Estimated by a model fitted to DFT

Within ML-estimated HSE06 hybrid DFT, the complex formed by Lu replacing Hf and Lu replacing Hf in ferroelectric orthorhombic hafnium dioxide (remark: shallow levels aren't counted) is found to have a charge-state transition level (0/+) under the CBM of 5.61 eV.